EuBaP2O5 (P4/mmm, no. 123); ML-r2SCAN+U; ε_2^inter(1.25 eV) 0.72
TiLiKO3 (C2/c, no. 15); ML-r2SCAN meta-GGA; total IR intensity 4685 km/mol
Mn5SiO8 (C2); ML-r2SCAN meta-GGA; magnon bandwidth W 61 meV
Ti11Ra2O24 (P1, no. 1); ML-r2SCAN meta-GGA; E_g (r2SCAN, no SOC) 3.13 eV